Rough figures, taken from calculations and perturbed at random.

We report the approximate HSE06 hybrid DFT metastable E_c − ε(+1/0) for the Zn-vacancy pair (ZnGa–VP) in gallium phosphide (GaP) as 1.68 eV.
Using approximate HSE06 hybrid DFT, we find that the metastable E_c − ε(-2/-3) for interstitial H next to interstitial O in HfZrO4 (Pc, an ordered alloy) is 2.33 eV.
The metastable E_c − ε(0/-1) obtained with approximate HSE06 hybrid DFT for a zinc divacancy (VZn–VZn) in cubic zinc sulfide (remark: v_Zn–v_Zn(0) can rearrange into a lower defect; v_Zn–v_Zn can rearrange into a lower defect) is about 2.33 eV.
Entry for the F-F pair (FO–FO) in cubic scandium oxide: approximate HSE06 hybrid DFT metastable E_c − ε(+1/0) = about 0.7 eV.
The approximate HSE06 hybrid DFT metastable E_c − ε(+2/+1) for S on O's site next to a vacancy of Si in alpha-quartz SiO2 (P3221) is 3.0 eV.
